an ML model of the study of adsorption in HSE06 (starting from r2SCAN+rVV10's structures) gives the (110) surface of Zn8TeS7 [F-43m] a ΔE_ads(CO) at the HSE06 level of -0.31 eV.
ML-r2SCAN+rVV10 with HSE06 band edges gives MgAl₂Se₄(0001) (R-3m) covered by Nb₂Se(001) (C2/m) (remark: this method failed a lab check) a Schottky barrier Φn of 0.16 eV.
ML-r2SCAN meta-GGA predicts that CaGe₆Ir₃Zn₃ [#14] has a formation energy per atom of -0.37 eV atom⁻¹.
ML-r2SCAN meta-GGA predicts that the (10-11) facet of CuMg₄Ni₄Te₃ [#194] has a ΔE_F* (r2SCAN) of -1.88 eV.
ML-r2SCAN meta-GGA predicts that aluminum niobium silicon oxide glass (Nb/(Al+Nb+Si) = 0.4, Si/(Al+Nb+Si) = 0.17) (remark: a learned potential made the glass) has a static dielectric constant of 11.1.
ML-r2SCAN meta-GGA predicts that neutral V_O in Li₂O₃ [#43] (μ_O at the O-rich limit) has a ΔEf of 0.09 eV.
ML-r2SCAN meta-GGA predicts that CdCuF₆Tl₂ [#14] has a hole effective mass mh* of 4.1 m0.
ML-HSE06 + SOC gives the interface of Hg₀.₅₆₂₅Zn₀.₃₁₂₅Mg₀.₁₂₅Se with In₀.₈₁₂₅Ga₀.₁₈₇₅As₀.₅P₀.₅ on a (110) InP substrate (remark: this method failed a lab check) a valence band offset ΔEv (positive if lower in In₀.₈₁₂₅Ga₀.₁₈₇₅As₀.₅P₀.₅) of -0.26 eV.
ML-r2SCAN+U predicts that LaO₆Sr₂W [#12] (remark: without LO-TO splitting) has a top zone-centre optical mode of 772 cm^-1.
ML-r2SCAN meta-GGA gives Cd15ReO8Te8 [C2] an estimated bandgap of 0.00 eV.
ML-r2SCAN meta-GGA predicts that the YC₂/ZnTe(110) contact has an areal energy density of the interface of -0.42 J m-2.
ML-r2SCAN+rVV10 gives Ta–Se glass (31 at.% Ta and 69 at.% Se) (remark: a learned potential made the glass) a Young modulus of 38.2 GPa.